Machine-learning estimates, not calculations

surrogate HSE06 run on 3C-SiC, P_Si-Zn_Si pair (remark: shallow levels aren't counted) finished: +1/0 level, VBM-referenced = 0.02 eV